Task: estimate the ML-DFT (r2SCAN) result for Hf2Ti8Nb6Zn4Mo (R-3m).
Answer: interband ε2 at 2 eV 24.6

Q: What does ML-DFT (r2SCAN) give for MgGa9Bi2 (P4/mmm)?
A: The interband ε2 at 2 eV is 28.5.

Q: What does ML-DFT (r2SCAN) give for Mg5Ni5Sb (P3m1)?
A: The interband ε2 at 2 eV is 15.3.

Task: estimate the ML-DFT (r2SCAN) result for Ba2Ca4Mg6Ge9Sb12 (P-42m).
Answer: interband ε2 at 2 eV 14.3